# Machine-learning estimates for possibly hypothetical materials (not calculations)

[ML-HSE06 with spin–orbit coupling] Ga₀.₅₆₂₅In₀.₄₃₇₅As/Ga₀.₇₅Al₀.₂₅As, pseudomorphic on GaAs(001) (remark: this method failed a lab check): hole barrier from the first layer into the second = 0.31 eV
[ML-HSE06 with spin–orbit coupling] Ga₀.₈₁₂₅Al₀.₁₈₇₅N/In₀.₀₆₂₅Al₀.₃₇₅Ga₀.₅₆₂₅N, pseudomorphic on GaN(0001) (remark: this method failed a lab check): hole barrier from the first layer into the second = 0.04 eV
[ML-HSE06 with spin–orbit coupling] In₀.₃₁₂₅Ga₀.₆₈₇₅As₀.₇₅Sb₀.₂₅/Cd₀.₃₁₂₅Mg₀.₆₈₇₅S₀.₄₃₇₅Se₀.₅₆₂₅, pseudomorphic on GaSb(001) (remark: this method failed a lab check): hole barrier from the first layer into the second = 1.80 eV
[ML-HSE06 with spin–orbit coupling] Al₀.₁₈₇₅In₀.₈₁₂₅As/In₀.₉₃₇₅Al₀.₀₆₂₅As₀.₅P₀.₅, pseudomorphic on InP(001) (remark: this method failed a lab check): hole barrier from the first layer into the second = 0.17 eV
[ML-HSE06 with spin–orbit coupling] Ge₀.₁₈₇₅Si₀.₈₁₂₅/In₀.₂₅Al₀.₆₂₅Ga₀.₁₂₅As₀.₁₈₇₅P₀.₈₁₂₅, pseudomorphic on In₀.₂₅Ga₀.₇₅As(001) (remark: this method failed a lab check): hole barrier from the first layer into the second = 0.60 eV
[ML-HSE06 with spin–orbit coupling] GaSb₀.₇₅P₀.₂₅/In₀.₀₆₂₅Al₀.₅₆₂₅Ga₀.₃₇₅Sb, pseudomorphic on Al₀.₁₈₇₅Ga₀.₈₁₂₅Sb(110) (remark: this method failed a lab check): hole barrier from the first layer into the second = 0.13 eV
[ML-HSE06 with spin–orbit coupling] In₀.₄₃₇₅Al₀.₅₆₂₅As₀.₇₅Sb₀.₂₅/Ga₀.₈₁₂₅Al₀.₁₈₇₅Sb, pseudomorphic on In₀.₅Al₀.₅As(001) (remark: this method failed a lab check): hole barrier from the first layer into the second = -0.74 eV
[ML-HSE06 with spin–orbit coupling] Si0.125Ge0.875/Si0.21875Ge0.78125 on Si0.75Ge0.25(001) (remark: this method failed a lab check): hole barrier from the first layer into the second = 0.10 eV
[ML-HSE06 with spin–orbit coupling] GaAs/Zn₀.₃₁₂₅Mg₀.₆₈₇₅S₀.₂₅Se₀.₇₅, pseudomorphic on AlP₀.₄₃₇₅Sb₀.₅₆₂₅(001) (remark: this method failed a lab check): hole barrier from the first layer into the second = 1.70 eV
[ML-HSE06 with spin–orbit coupling] In0.125Al0.875As/Al0.6875Ga0.3125As0.5625P0.4375 on InP(001) (remark: this method failed a lab check): hole barrier from the first layer into the second = -0.06 eV
[ML-HSE06 with spin–orbit coupling] ZnS₀.₀₆₂₅Se₀.₈₁₂₅Te₀.₁₂₅/GaP, pseudomorphic on InP(001) (remark: this method failed a lab check): hole barrier from the first layer into the second = -0.47 eV
[ML-HSE06 with spin–orbit coupling] Ga₀.₄₃₇₅Al₀.₅₆₂₅Sb/InAs, pseudomorphic on ZnTe(001) (remark: this method failed a lab check): hole barrier from the first layer into the second = 0.40 eV
[ML-HSE06 with spin–orbit coupling] GaSb₀.₆₈₇₅As₀.₃₁₂₅/Mg₀.₃₁₂₅Zn₀.₆₈₇₅Te, pseudomorphic on GaSb(001) (remark: this method failed a lab check): hole barrier from the first layer into the second = 0.87 eV
[ML-HSE06 with spin–orbit coupling] Ga₀.₃₁₂₅In₀.₆₈₇₅As/MgTe₀.₁₂₅Se₀.₈₇₅, pseudomorphic on InAs(001) (remark: this method failed a lab check): hole barrier from the first layer into the second = 1.37 eV
[ML-HSE06 with spin–orbit coupling] Al₀.₁₂₅In₀.₈₇₅As/In₀.₁₂₅Al₀.₆₈₇₅Ga₀.₁₈₇₅As₀.₆₂₅Sb₀.₃₇₅, pseudomorphic on InP(001) (remark: this method failed a lab check): hole barrier from the first layer into the second = -0.02 eV
[ML-HSE06 with spin–orbit coupling] InAs/In₀.₂₅Al₀.₅₆₂₅Ga₀.₁₈₇₅As₀.₈₇₅Sb₀.₁₂₅, pseudomorphic on InAs₀.₈₁₂₅Sb₀.₁₈₇₅(110) (remark: this method failed a lab check): hole barrier from the first layer into the second = -0.08 eV